Surrogate-model predictions for possibly hypothetical materials (not first-principles results).

Compound; Symmetry; Functional; Result
Ag8SiSe6; Pmn21; ML-r2SCAN+rVV10; mean phonon frequency 126 cm-1
triclinic Sc3CoZn; P-1, No. 2; ML-DFT-r2SCAN; elastic constant (C12) 52 GPa
orthorhombic thorium diantimonide (ThSb2); Cmce, No. 64; ML-r2SCAN+rVV10; interband ε2 (1.5 eV) 14.7
monoclinic Ni2Ga; C2/m, No. 12; ML-DFT-r2SCAN; lowest plasma frequency 3.57 eV